PtAgCl$_{6}$ (C2/c), (312)-oriented surface | ML-r2SCAN meta-GGA | E$_{vac}$ − E$_{VBM}$ 7.39 eV
Gd$_{2}$SCl$_{4}$ (C2/c), (001)-oriented surface | ML-r²SCAN+D4 | E$_{vac}$ − E$_{VBM}$ 7.36 eV
Sr4TiN4 (P21/c), (10-1) surface | ML-r2SCAN meta-GGA | E$_{vac}$ − E$_{VBM}$ 1.95 eV
Mg3IrO6 (R3), (10-11) surface | ML-r2SCAN meta-GGA | E$_{vac}$ − E$_{VBM}$ 5.56 eV
La$_{4}$CaSi$_{3}$O$_{13}$ (P$\bar{3}$), (0001)-oriented surface | ML-r2SCAN meta-GGA | E$_{vac}$ − E$_{VBM}$ 5.17 eV
HfCu$_{2}$K$_{2}$S$_{4}$ (C2/m), (31$\bar{1}$)-oriented surface | ML-r2SCAN meta-GGA | E$_{vac}$ − E$_{VBM}$ 3.76 eV
TbSiCN (P3m1), (11-20) surface | ML-r2SCAN meta-GGA (remark: 4f levels left out) | E$_{vac}$ − E$_{VBM}$ 3.76 eV
ordered Cd$_{0.25}$Zn$_{0.75}$S (Pmn2$_{1}$), (110)-oriented surface | ML-r²SCAN+rVV10 | E$_{vac}$ − E$_{VBM}$ 6.34 eV
AgPSe$_{4}$ (P$\bar{1}$), (011)-oriented surface | ML-r²SCAN+rVV10 | E$_{vac}$ − E$_{VBM}$ 5.53 eV
AgPaCs$_{4}$Br$_{7}$Cl$_{7}$ (I4/mmm), (116)-oriented surface | ML-r²SCAN+rVV10 | E$_{vac}$ − E$_{VBM}$ 6.41 eV
CuTl$_{2}$Br$_{4}$ (P4/mmm), (001)-oriented surface | ML-r²SCAN+U+rVV10 | E$_{vac}$ − E$_{VBM}$ 5.97 eV
ordered Be$_{3}$As$_{0.5}$P$_{1.5}$ (P$\bar{3}$m1), (01$\bar{1}$1)-oriented surface | ML-r²SCAN+U | E$_{vac}$ − E$_{VBM}$ 4.58 eV
BiRbP$_{2}$S$_{6}$ (P2$_{1}$), (11$\bar{2}$)-oriented surface | ML-r²SCAN+rVV10 | E$_{vac}$ − E$_{VBM}$ 5.94 eV
Sr2SnS4 (Pbam), (100) surface | ML-r²SCAN+rVV10 | E$_{vac}$ − E$_{VBM}$ 5.57 eV
La$_{2}$SrSi$_{2}$O$_{8}$ (P1), (010)-oriented surface | ML-r²SCAN+rVV10 | E$_{vac}$ − E$_{VBM}$ 5.76 eV
InTl$_{2}$CsF$_{6}$ (R$\bar{3}$m), (10$\bar{1}$4)-oriented surface | ML-r²SCAN+rVV10 | E$_{vac}$ − E$_{VBM}$ 6.66 eV